# Machine-learning estimates

ScRu deposited on AlSb(001) was studied in ML-r2SCAN, where its interface energy equals -0.26 J/m².
Within ML-r2SCAN, Cu3Se2 deposited on GaN(0001) is found to have an interface energy of 1.38 J/m².
YPd3 deposited on Si(110), with Se segregated at the interface was studied in ML-r2SCAN, where its interface energy equals -0.07 J/m².
HfNi2Ga deposited on InAs(001) was studied in ML-r2SCAN, where its interface energy equals 0.48 J/m².
Within ML-r2SCAN, Pt2Te3 deposited on Si(001), with Sr segregated at the interface is found to have an interface energy of -0.02 J/m².
ZrAl3 deposited on AlSb(001) was studied in ML-r2SCAN, where its interface energy equals 1.14 J/m².
Within ML-r2SCAN, IrO2 deposited on AlGaN2(0001) is found to have an interface energy of -2.62 J/m².
ZrB2 deposited on CdTe(001) was studied in ML-r2SCAN, where its interface energy equals 1.64 J/m².
Mo deposited on H-terminated diamond(111) was studied in ML-r2SCAN, where its interface energy equals 2.12 J/m².
Ir on ZnO(0001) was studied in ML-r2SCAN, where its interface energy equals 2.38 J/m².
Mo3Si deposited on 6H-SiC(000-1) was studied in ML-r2SCAN, where its interface energy equals 2.23 J/m².
Within ML-r2SCAN, Ti2Ga deposited on ZnO(0001) is found to have an interface energy of -3.75 J/m².